Surrogate-model predictions

Compound, System, Theory, Migration barrier [eV]
corundum Al2O3, "diffusion of the Re_Al-v_Al complex, 1+ charge state", estimated r2SCAN, 3.18
α-quartz GeO2, "interstitial P diffusion, 1+ charge state", estimated HSE06, 1.24
4H-SiC, "diffusion of the Ba_C-v_C complex, neutral charge state", estimated r2SCAN, 5.12